ML-DFT (r2SCAN) gives (Pa,B)O_x-inserted amorphous SiO2/HfO2 (inserted cations: 75% Pa, 25% B) (remark: a learned potential made the glass; this method failed a lab check; the HfO2 is largely crystalline) a V_t shift of -0.235 V.

ML-DFT (r2SCAN) gives a Ta3Au contact to AlSb(001) an interfacial energy σ of 0.98 J/m2.

ML-DFT (r2SCAN) predicts that Pb15Zr16TaO48 (space group P1, #1) has an incompressibility of 99 GPa.

ML-DFT (r2SCAN) gives BaSeO3 (space group P21/m) a conduction-band effective mass of 1.41 m_0.

an ML model of the study of a defect (r2SCAN+rVV10, against HSE06's band edges) gives interstitial Li in Ag2GeSe2S (space group Cmc21) (remark: further charges may be stable) a defect formation energy at mid-gap under the most favorable growth conditions of 0.62 eV.

ML-DFT (r2SCAN) gives Ca2Ru3CuGe4 (space group P-4m2, #115) a plasma frequency of 3.59 eV.

ML-DFT (r2SCAN) gives Cu2AlSi (space group Immm, #71) an estimated energy band gap of 0.00 eV.

ML-DFT (r2SCAN) predicts that Co0.86Sc0.14 amorphous alloy (remark: a learned potential made the glass; the modulus is about 15% above a fully relaxed glass's) has a Young's modulus of elasticity of 132 GPa.